monolayer Bi2Se3 on Os(0001) | ML-r2SCAN+rVV10 | work of adhesion W_adh for rigid separation: 2.55 J/m²
NbSe2/single-layer MoSSe (Se side down) junction | ML-r2SCAN+rVV10 | work of adhesion W_adh for rigid separation: 0.32 J/m²
Nb (110)/single-layer PtS2 junction | ML-r2SCAN+rVV10 | work of adhesion W_adh for rigid separation: 5.05 J/m²
monolayer GeS on HfSiS | ML-r2SCAN+rVV10 | work of adhesion W_adh for rigid separation: 0.32 J/m²
AuIn2 (111)/single-layer TiS3 junction | ML-r2SCAN+rVV10 | work of adhesion W_adh for rigid separation: 0.55 J/m²
monolayer SnSe2 on Pd(111) | ML-r2SCAN+rVV10 | work of adhesion W_adh for rigid separation: 2.02 J/m²
Os (10-10)/single-layer WS2 junction | ML-r2SCAN+rVV10 | work of adhesion W_adh for rigid separation: 1.58 J/m²
Ti (10-11)/single-layer MoTe2 junction | ML-r2SCAN+rVV10 | work of adhesion W_adh for rigid separation: 1.78 J/m²